Machine-learning estimates for materials that may not exist (not simulated directly)

ML-HSE06 run on Cs3Ba4Ta4TlSe16 (space group P2_1) finished: predicted band gap = 2.3 eV